Compound  Space group  System  Theory  Remark  Result
K2MgBr4  Pmn21  -  ML-r2SCAN+rVV10  -  me* 0.4 m_e
LiAg4Os2H13  P63/mmc  H vacancy  ML-DD-RSH-CAM  further charges may be stable  (0/−) thermodynamic transition level above the valence band edge 2.5 eV
Li3Zn3As2P  P212121  -  ML-DFT (r2SCAN)  -  estimated bandgap 1.3 eV
Ge0.15Te0.75Se0.1 glass  -  -  an ML model of a learned potential  -  density 5.3 g cm⁻³
YPt4In  F-43m  -  ML-DFT (r2SCAN)  -  estimated bandgap 0.0 eV
film of AgScO2 (01-12) [R-3m] on PdGe (111) [Pnma], fit 3  -  -  ML-r2SCAN+rVV10  this method failed a lab check  interfacial work of separation 1.2 J/m^2
RbAu4Ga4  Cm  -  ML-DFT (r2SCAN)  -  estimated bandgap 0.0 eV
BaLa4Zn2Se2S  I4/mmm  -  ML-r2SCAN+rVV10  -  shear modulus μ 29 GPa
Al3W/a-ZrO2 stack, with 4.5 O/nm² at the interface  -  -  ML-DFT (r2SCAN)  a learned potential made the glass  unrelaxed work of separation 2.9 J/m^2
Ti3NbGaGe7(112)  Imm2  -  ML-RPBE  -  N adsorption energy (RPBE) -0.6 eV
NiMg3Al2Si2O10F2  C2  -  ML-hybrid DFT (HSE06)  -  estimated bandgap 5.4 eV
GaAs–In0.5Al0.3125Ga0.1875P heterointerface, pseudomorphic on GaAs(110)  -  -  ML-HSE06 + spin-orbit coupling  this method failed a lab check  VBO (GaAs relative to In0.5Al0.3125Ga0.1875P) 0.6 eV
amorphous Ga71Y20Al9 oxide  -  -  an ML model of a learned potential  -  density 4.4 g cm⁻³
amorphous Ba55Al45 oxynitride with 17% N  -  -  ML-DFT (r2SCAN)  a learned potential made the glass  dielectric constant κ (static) 14
FrTcO4  P42/m  -  ML-DFT (r2SCAN)  without LO-TO splitting  highest-frequency Γ mode without LO–TO splitting 958 1/cm
LaP3N6(001)  Pbca  -  ML-r2SCAN+rVV10  -  IP 5.9 eV
film of NbP (103) [I41md] on SrY2O4 (001) [Pnma]  -  -  ML-r2SCAN+rVV10  this method failed a lab check  interfacial work of separation 1.3 J/m^2
ScNi2/GaAs (001)  -  -  ML-DFT (r2SCAN)  -  interface energy 0.1 J/m^2
Zn2NiTiS5  Cmc21  -  ML-DFT (r2SCAN)  -  estimated bandgap 0.2 eV
AgAlTeSe  I212121  O_Se center  an ML model of the study of a defect (r2SCAN+rVV10, against HSE06's band edges, with one trapped carrier's self-interaction removed)  further charges may be stable  ΔHf of the defect at EF = E_VBM + Eg/2 in its most favorable growth limit 2.1 eV
YHf2In6Si3Au3  P2/m  (10-1) surface  ML-DFT (r2SCAN)  -  surface formation energy 0.8 J/m^2
crystalline Nb3AlN4/a-HfO2 stack, with 4.5 O/nm² at the interface  -  -  ML-DFT (r2SCAN)  a learned potential made the glass; this method failed a lab check  metal gate effective work function 4.5 eV
Ba11Lu12Al4O35  P-1  -  ML-DFT (r2SCAN)  -  shear modulus μ 70 GPa
Cs8Zr6Bi2SbPd  P-62m  -  ML-PBEsol + spin-orbit coupling  -  ρ(300 K) 114 uOhm cm